Learned estimates of DFT results for possibly hypothetical materials (not calculations):

Formula & Space group & System & Method & Remark & Result \\
\hline
SrCu(SeO3)2 & C2/c & - & ML-r²SCAN & - & shear modulus of elasticity 22 GPa \\
RbLaO₂(0001) deposited on LuPO₄(100) & - & - & ML-r2SCAN+rVV10 & this method failed a lab check & work of separation 0.2 J/m2 \\
orthorhombic Al₂SrGe₂O₈ & Pna2₁, #33 & - & ML-r2SCAN+rVV10 & - & ΔHf -2.7 eV/atom \\
BaYAgSe3 & Cmcm & - & ML-HSE & - & ΔHf -1.8 eV/atom \\
ScPS₄ homobilayer & - & - & ML-r2SCAN+rVV10 & this method failed a lab check & work of separation 0.23 J/m2 \\
rhombohedral Cr₅B₈C & R3̄m, #166 & - & ML-r²SCAN & - & shear modulus of elasticity 233 GPa \\
orthorhombic AlAgSr & Imm2, #44 & - & ML-r²SCAN & - & ΔHf -0.3 eV/atom \\
WB6O12 & R-3 & - & ML-r²SCAN & - & electronic part of the relative permittivity at the r²SCAN level 3.0 \\
VN(100)/ML α-In₂Se₃ (octahedral In down) & - & - & ML-r2SCAN+rVV10 & - & unrelaxed work of separation W_sep 0.8 J/m2 \\
bcc tungsten & - & dilute limit of Zr doping & ML-r²SCAN & - & solution enthalpy referenced to the pure solute element 0.1 eV \\
L21 SnNi₂Mg & - & (110) face & ML-RPBE & - & carbon adsorption energy calculated with the RPBE functional 2.4 eV \\
monoclinic PbSnTl₄Br₁₂ & P2₁/c, #14 & - & ML-r2SCAN+rVV10 & - & compression modulus 18 GPa \\
tetragonal BeZnGe₂N₄ & I4̄, #82 & Li incorporated on the Zn sublattice & ML-HSE & further charges may be stable & ε(-/0) − Ev 0.5 eV \\
trigonal V₂AgSe₄ & P3m1, #156 & - & ML-r²SCAN & - & intrinsic resistivity at 300 K 165 micro-ohm cm \\
LaAl0.25Sc0.75O3/KTa0.5Sb0.5O3 on KTaO3(001) & - & - & an ML model of a dielectric-dependent hybrid + spin-orbit coupling & this method failed a lab check & conduction band lineup (second layer measured from the first layer) -1.7 eV \\
rhombohedral MoInO₃ & R3c, #161 & - & ML-r2SCAN+U & - & compression modulus 186 GPa \\
triclinic Ti₂H₁₇C₁₅N₅O₁₀ & P1, #1 & - & ML-r2SCAN+rVV10 & - & electron effective mass 10 mₑ \\
amorphous 65.3B₂O₃·34.7SiO₂ & - & - & ML-r2SCAN+rVV10 & a learned potential made the glass & formation energy per atom -2.6 eV/atom \\
RbSmO₂(0001)/GaAs(111)B interface & - & - & ML-r2SCAN+rVV10 with HSE06 band edges & 4f levels left out & valence band lineup (film measured from the substrate) -1.9 eV \\
interface of Ba₀.₅Ca₀.₅Zr₀.₅Hf₀.₅O₃ with BaZrO₃, strained to BaSnO₃ (001) & - & - & an ML model of a dielectric-dependent hybrid + spin-orbit coupling & this method failed a lab check & conduction band lineup (second layer measured from the first layer) -0.4 eV \\
monoclinic CsLa₂SbPb₂SeO₁₁ & Pc, #7 & - & ML-r²SCAN & - & electron effective mass 1.1 mₑ \\
Mo(110) on Ta-terminated TaN(101̄1) (tungsten carbide structure) & - & - & ML-r2SCAN+rVV10 & this method failed a lab check & work of separation 4.7 J/m2 \\
orthorhombic Be₂BaSi₂O₇ & Pmn2₁, #31 & missing O atom, in the growth that favours it most & ML-r2SCAN with HSE06 band edges & further charges may be stable & midgap formation energy 1.3 eV \\
triclinic Zn₃Tc₂Ca & P1, #1 & - & ML-r²SCAN & - & plasma energy 2.3 eV \\
triclinic Ga₂CuS₂N₅ & P1, #1 & - & ML-r²SCAN & - & ΔHf -0.2 eV/atom \\
Au₂O₃(100) deposited on Rh₂P(100) & - & - & ML-r2SCAN+rVV10 & this method failed a lab check & work of separation 3.7 J/m2 \\
sinhalite (MgAlO₄B) & - & (110) face & ML-r2SCAN+rVV10 & - & surface energy σ 1.5 J/m2 \\
orthorhombic GaVO₄ (gallium vanadate) & Cmcm, #63 & neutral missing O atom, O-rich & ML-r2SCAN+U & - & formation enthalpy 4.7 eV \\
interface of SiGe (96.875% Ge) with Ge, strained to Si₀.₇₅Ge₀.₂₅ (001) & - & - & ML-HSE06 + spin-orbit coupling & this method failed a lab check & conduction band lineup (second layer measured from the first layer) 0.0 eV \\
monoclinic Pt₂Pd₅Ti₅ & C2/m, #12 & - & ML-r²SCAN & - & compression modulus 184 GPa \\
orthorhombic PtCs₃O₂ & Pnnm, #58 & (011) face & an ML model of the study of adsorption in HSE06+D4 (starting from r2SCAN's structures) & - & H* adsorption energy ΔE_ads (hybrid DFT, HSE06+D4) -0.7 eV \\
amorphous Si₈Sb₃₄Te₂₇S₃₁ & - & - & an ML model of a learned potential & - & mass per unit volume 4.6 g cm⁻³ \\